Approximate values from a learned model for real and hypothetical materials (not first-principles results)

We ran ML-r2SCAN with HSE06's shift on amorphous SiAlOxNy (Si:Al = 96:4, O:N = 67:33) (remark: a learned potential made the glass; this method failed a lab check) and found that its estimated Tauc gap is 5.49 eV.
We ran ML-r2SCAN+rVV10 on Ba1 Cd1 Cl1 Sb1 [P4/nmm, tetragonal] (remark: without LO-TO splitting) and found that its ω_max(Γ) is 183 1/cm.
We ran ML-HSE06 on Gd2 Mo1 O5 [P6_3/mmc, hexagonal] and found that its estimated E_gap is 1.42 eV.
We ran ML-r2SCAN+rVV10 on amorphous La42Ti35Hf23 oxide (remark: a learned potential made the glass) and found that its dens. is 6.25 g/cm3.